Y4Al3O [P4/mmm] by ML-r2SCAN meta-GGA -> heat of formation -1.05 eV atom⁻¹